# Neural-network predictions for known or invented materials (not simulated directly)

[ML-r²SCAN] amorphous W87Zr13 (remark: a learned potential made the glass): formation energy = 0.39 eV/atom